Estimates for ideal, clean interfaces

Crystal & Method & Remark & W_sep [J/m^2] \\
\hline
hexagonal AlB2(0001)/α-Th(111) stack & ML-r2SCAN+rVV10 & - & 3.82 \\
rhombohedral Ba3As2O8(0001)/cubic CsF(100) stack & ML-r2SCAN+rVV10 & - & 0.46 \\
P-43m Cu3VSe4(110) on P63/mmc WS2(0001) & ML-r2SCAN+rVV10 & - & 0.43 \\
R32 Ni3S2(21-31) on Pm-3m YAg(110) & ML-r2SCAN+rVV10 & - & 2.44 \\
CsCl-type TbMg(100)/scheelite-type SrZnF4(001) stack & ML-r2SCAN+rVV10 & this method failed a lab check: work of separation & 2.99 \\
Fd-3m LaNi2(100) on Cmc21 WP2(010) & ML-r2SCAN+rVV10 & - & 2.94 \\
hexagonal close-packed Lu(10-10)/TaN(10-10) [P-6m2] stack & ML-r2SCAN+rVV10 & - & 3.49 \\
rhombohedral AlF3(0001)/rhombohedral KNdTe2(0001) stack & ML-r2SCAN+rVV10 & - & 0.63 \\
hexagonal TaS2(0001)/trigonal GaPO4(10-10) stack & ML-r2SCAN+rVV10 & this method failed a lab check: work of separation & 0.14 \\
tetragonal VNi3(101)/hexagonal C(0001) stack & ML-r2SCAN+rVV10 & - & 1.49 \\
monoclinic TaTe2(20-1)/trigonal Hf2N2S(0001) stack & ML-r2SCAN+rVV10 & this method failed a lab check: work of separation & 0.62 \\
CsCl-type TbMg(100)/TaN(10-11) [P-6m2] stack & ML-r2SCAN+rVV10 & - & 3.51 \\
Au(111) in contact with B-terminated Mo2B(001) & ML-r2SCAN+rVV10 & this method has passed no lab check, and failed one on pairs that react & 2.79 \\
hexagonal YSi2(10-11)/cubic SrF2(111) stack & ML-r2SCAN+rVV10 & this method failed a lab check: work of separation & 0.51 \\
W(110) in contact with WO3(−101) & ML-r2SCAN+rVV10 & this method failed a lab check: a work of adhesion's change between two substrates & 1.37 \\
cubic ScB12(100)/cubic Si(100) stack & ML-r2SCAN+rVV10 & this method failed a lab check: work of separation & 2.6 \\